# Output of a DFT surrogate for possibly hypothetical materials (not calculations)

| Formula | Space group | Functional | Remark | Predicted band gap [eV] |
|---|---|---|---|---|
| PaAlSi2Ag4S10 | I4mm | ML-DD-RSH-CAM with spin-orbit coupling | - | 2.70 |
| NaPb2LaS4 | I4/mmm | ML-HSE06 | - | 1.23 |
| Y3Fe3Sb | P6_3/m | ML-HSE06 | - | 0.00 |
| Ce2CdAs2Se2 | P4_2/nmc | ML-HSE06 | - | 0.05 |
| CuHfF7 | P2_1 | ML-HSE06 | - | 3.43 |
| ordered Mg0.5Zn0.5Al2O4 | R3m | ML-HSE06 | - | 5.99 |
| Li2NdAl5H20 | P21/m | ML-HSE06 | 4f levels left out | 4.83 |
| Sr6Ce3Zn3Se10S5 | Cmc21 | ML-HSE06 | - | 1.53 |
| InF4 | C2/m | ML-HSE06 | - | 5.58 |
| RaSrAg2As2 | P-3m1 | ML-GW (G₀W₀@HSE06) | - | 0.59 |
| Ti6Si4Ni3B12N24 | C2 | ML-HSE06 | - | 0.84 |
| Cs2Li2BeAs2 | C2/m | ML-HSE06 | - | 2.03 |
| YCl2 | P6_3/mmc | ML-HSE06 | - | 1.18 |
| RbCuHfSe2S | Cmcm | ML-HSE06 | - | 1.29 |
| K12BaFe2Cu2O11 | P2_1 | ML-HSE06 | - | 2.98 |
| Mg30MnNbO32 | P4/mmm | ML-HSE06 | - | 2.09 |
| Tl2HfO3 | F-43m | ML-HSE06 | - | 3.01 |
| Cs3Li2AuSeS2 | Pmmn | ML-DD-RSH-CAM with spin-orbit coupling | - | 3.60 |
| Mn5Y2O7 | I4/mmm | ML-HSE06 | - | 1.49 |
| K3Bi3SnS8 | R-3m | ML-HSE06 | - | 2.03 |
| HfAg2Br2F2 | I4mm | ML-HSE06 | - | 0.08 |
| NaLiBeF4 | Cmcm | ML-HSE06 | - | 9.66 |
| RbAg2Cd2Cl7 | I4/mmm | ML-HSE06 | - | 2.28 |
| K4Rb3AgF8 | C2/m | ML-DD-r2SCANH with spin-orbit coupling | - | 8.39 |